Predictions of a model fitted to DFT for materials that may not exist (not simulated directly):

interface between scandium trialuminide (111) and dimolybdenum carbide (111); ML-r2SCAN+rVV10 (remark: this method failed a lab check); contact angle: 12 degrees
interface between silver (001) and Sr-terminated strontium molybdate(IV) (001); ML-r2SCAN+rVV10 (remark: this method failed a lab check); contact angle: 102 degrees
interface between rhodium (111) and diniobium carbide (01−12); ML-r2SCAN+rVV10 (remark: this method failed a lab check); contact angle: 46 degrees
interface between cadmium (0001) and Ti-terminated titanium diboride (0001); ML-r2SCAN+rVV10 (remark: this method failed a lab check); contact angle: 0 degrees
Ru(0001) on KBr(110) (rock salt structure); ML-r2SCAN+rVV10 (remark: this method failed a lab check); contact angle: 145 degrees
interface between strontium (111) and lanthanum oxyorthosilicate (100); ML-r2SCAN+rVV10 (remark: this method failed a lab check); contact angle: 5 degrees
interface between iridium (111) and vanadium nitride (110); ML-r2SCAN+rVV10 (remark: this method failed a lab check); contact angle: 70 degrees
interface between cadmium (0001) and ε-TaN-structured tantalum nitride (10−11); ML-r2SCAN+rVV10 (remark: this method failed a lab check); contact angle: 1 degrees
interface between iridium (111) and dinickel boride (112); ML-r2SCAN+rVV10 (remark: this method failed a lab check); contact angle: 55 degrees
Ca(001) on Ta2Si(101) (CuAl2 structure); ML-r2SCAN+rVV10 (remark: this method failed a lab check); contact angle: 0 degrees
interface between niobium (110) and lithium niobate (11−20); ML-r2SCAN+rVV10 (remark: this method failed a lab check); contact angle: 88 degrees
interface between osmium (0001) and rutile-structured titanium dioxide (101); ML-r2SCAN+rVV10 (remark: this method failed a lab check); contact angle: 123 degrees
Ga(010) on Bi2O3(010) (bismite structure); ML-r2SCAN+rVV10 (remark: this method failed a lab check); contact angle: 114 degrees
interface between calcium (111) and tantalum pentoxide (110); ML-r2SCAN+rVV10 (remark: this method failed a lab check); contact angle: 1 degrees
interface between CuPd (110) and yttrium oxide (110); ML-r2SCAN+rVV10 (remark: this method failed a lab check); contact angle: 107 degrees
interface between ruthenium (0001) and V-terminated trivanadium silicide (001); ML-r2SCAN+rVV10 (remark: this method failed a lab check); contact angle: 54 degrees
interface between barium (110) and hafnium carbide (001); ML-r2SCAN+rVV10 (remark: this method failed a lab check); contact angle: 0 degrees
interface between scandium trialuminide (111) and molybdenum trioxide (100); ML-r2SCAN+rVV10 (remark: this method failed a lab check); contact angle: 61 degrees
interface between tungsten (110) and niobium carbide (001); ML-r2SCAN+rVV10 (remark: this method failed a lab check); contact angle: 90 degrees
interface between lead (001) and ε-TaN-structured tantalum nitride (11−20); ML-r2SCAN+rVV10 (remark: this method failed a lab check); contact angle: 36 degrees
interface between strontium (001) and Ti-terminated calcium titanate (010); ML-r2SCAN+rVV10 (remark: this method failed a lab check); contact angle: 0 degrees
interface between cadmium (0001) and tantalum disilicide (0001); ML-r2SCAN+rVV10 (remark: this method failed a lab check); contact angle: 0 degrees
Rh(111) on Sr-ended SrHfO3(101) (orthorhombic perovskite structure); ML-r2SCAN+rVV10 (remark: this method failed a lab check); contact angle: 125 degrees
interface between cadmium (0001) and C54-structured titanium disilicide (001); ML-r2SCAN+rVV10 (remark: this method failed a lab check); contact angle: 0 degrees
interface between molybdenum (110) and MoSi-terminated pentamolybdenum trisilicide (110); ML-r2SCAN+rVV10 (remark: this method failed a lab check); contact angle: 65 degrees
CoAl(110) on YF3(010) (β-YF3 structure); ML-r2SCAN+rVV10 (remark: this method failed a lab check); contact angle: 149 degrees
Sn(100) on ReO3(110) (rhenium trioxide structure); ML-r2SCAN+rVV10 (remark: this method failed a lab check); contact angle: 82 degrees
interface between cobalt (0001) and nickel germanide (011); ML-r2SCAN+rVV10 (remark: this method failed a lab check); contact angle: 82 degrees
interface between thallium (0001) and lead fluoride (111); ML-r2SCAN+rVV10 (remark: this method failed a lab check); contact angle: 100 degrees
Ir(001) on In2O3(0001) (corundum structure); ML-r2SCAN+rVV10 (remark: this method failed a lab check); contact angle: 123 degrees
Ir(111) on Mg-ended KMgF3(001) (cubic perovskite structure); ML-r2SCAN+rVV10 (remark: this method failed a lab check); contact angle: 144 degrees
Pt(111) on BeO(10−10) (wurtzite structure); ML-r2SCAN+rVV10 (remark: this method failed a lab check); contact angle: 128 degrees